Estimated by a model fitted to DFT

Within surrogate r2SCAN+rVV10, the Pt(100)/CaP(10-10) interface (remark: this method failed a lab check: work of separation) is found to have a separation work of 3.38 J/m2.

Within surrogate r2SCAN+rVV10, the Ni₃Sn₄(100)/PtSn₂(111) interface is found to have a separation work of 1.95 J/m2.

Within surrogate r2SCAN+rVV10, the Pt₂B(0001)/CaNb₂O₄(010) interface (remark: this method failed a lab check: work of separation) is found to have a separation work of 1.77 J/m2.

the Pd(110)/Na₃AgO₂(011) interface was studied in surrogate r2SCAN+rVV10 (remark: this method failed a lab check: work of separation), where its separation work equals 1.27 J/m2.

Within surrogate r2SCAN+rVV10, Fm-3m HgF2(100) on Fd-3m Ge(110) is found to have a separation work of 2.39 J/m2.

I41md TaAs(101) on I41md NbP(103) was studied in surrogate r2SCAN+rVV10, where its separation work equals 2.29 J/m2.

the Cu₂ZnSiS₄(010)/PbZrO₃(011) interface was studied in surrogate r2SCAN+rVV10, where its separation work equals 0.6 J/m2.

the Ti₆Ge₅(110)/ScPt(110) interface was studied in surrogate r2SCAN+rVV10, where its separation work equals 2.59 J/m2.

Within surrogate r2SCAN+rVV10, the LaMg(110)/rhombohedral LaAlO₃(11-20) interface (remark: this method failed a lab check: work of separation) is found to have a separation work of 2.32 J/m2.

Pm-3m YPd3(111) on P6/mmm LaCu2(0001) was studied in surrogate r2SCAN+rVV10, where its separation work equals 2.83 J/m2.

Within surrogate r2SCAN+rVV10, Ni(001) on an Al-terminated Ti₃AlC₂(0001) (312 MAX type) substrate (remark: this method has passed no lab check, and failed one on pairs that react) is found to have an ideal work of separation (W_sep) of 4.55 J/m2.

Within surrogate r2SCAN+rVV10, the Sb₂Te(0001)/ZrSi₂(010) interface is found to have a separation work of 1.59 J/m2.